Estimates, from a fitted model

For each compound: ML-estimated static dielectric constant; ML-estimated band gap [eV]; ML-estimated characteristic Debye temperature [K]; ML-estimated melting temperature T_m [kelvins]; ML-estimated bulk modulus [gigapascals]
PtBa2O4 [I4/mmm] | 14.6 1.51 304 1806 110
ReBaP2O8 | 9.1 2.23 343 1385 63
TbBiO3 | 29.3 2.84 288 1698 90
AlSiBi2As3O14 | 18.8 4.08 376 1236 79
Mn3Zn0.15Co1.85O8 | 12.7 1.37 532 1611 170
Nb3NdCa3O12 | 28.5 4.22 478 1854 130
Mn2NiSb2S8 | 21.9 1.05 258 944 40
Sr0.99Ba0.01Se | 9.4 3.95 260 2279 47
I3N | 6.6 1.57 102 306 8
OSeSrZn | 10.4 3.07 286 1562 65
Zn2Si0.5Ti0.5O4 | 13.9 3.78 459 1590 140
Sc0.01Al0.99N | 9.2 6.15 949 2776 210
Rb5MnBr7 | 5.6 5.03 142 823 16
AlAs0.5P0.5 | 10.1 2.17 443 2114 80
DyGa3B4O12 | 11.7 6.04 587 1543 180
Ba2NiS3O9 | 8.4 3.98 322 1197 47
WFe2MgO6 | 17.0 1.69 451 1643 160
Ag3AsS6C3 | 9.2 2.65 174 639 19
SmBa2PO6 | 19.3 5.48 414 2143 130
RuEuO3 | 18.4 0.79 408 1865 190
La0.2Ce0.8O1.85 | 23.9 3.24 436 2655 180
BeBSiO5H | 5.2 8.19 768 1281 90
Sr5Ta0.61Nb3.39O15 | 42.8 4.03 426 1948 130
Mg0.31Zn0.69WO4 | 14.4 3.90 389 1439 160
H2SiC2O4 | 3.34 6.23 364 555 17
ErPCl6 | 5.5 4.55 156 467 12
Mn3SrTa2O9 | 24.8 3.08 427 1834 150
La2YbIO4 | 17.2 2.98 267 2152 69
KTa0.6V0.4O3 | 69 3.00 356 1447 67
La3EuCa4O10 | 22.3 3.73 412 2226 110
In0.75Ga0.25Sb | 16.7 0.25 217 825 49
AlGd3TeO9 | 17.0 4.73 455 2056 170